Approximate values from a learned model for real and hypothetical materials (not calculations):

According to ML-DFT-r2SCAN, amorphous Al₂₉Zr₅.₇Ti₃.₄O₆₁.₈ (remark: a learned potential made the glass) has a static relative permittivity εr of 12.0.
According to ML-DFT-r2SCAN, the (001) surface of CsGaPo2 (C2/c) (from the bulk band edges) has an E_vac − E_VBM of 4.26 eV.
According to ML-r²SCAN with HSE06 band edges, a NiAs₂/ZnTe (110) Schottky junction (remark: this method failed a lab check) has an Ec − EF at the interface of 1.31 eV.
At the ML-r²SCAN+U and HSE06 level, Y₇HfW₇SiO₃₂ (P1, #1) shows a static dielectric constant of 18.2.
According to ML-r²SCAN+U, the Mg–Mn antisite pair in MnMgF₅ (Cmcm, #63) (charge: 0) has a site-exchange energy for two neighboring atoms of 0.98 eV.
According to ML-r²SCAN and r²SCAN+rVV10, InSiS₃ (P3̄1m, #162) has a static dielectric constant of 10.9.
At the ML model of a learned potential level, amorphous Si88Y12 oxide shows a mass density of 2.49 g/cm^3.
According to ML-RPBE, a (001)-oriented ZrNiH₃ surface (Cmcm, #63) has a ΔE_H (RPBE) of -0.31 eV.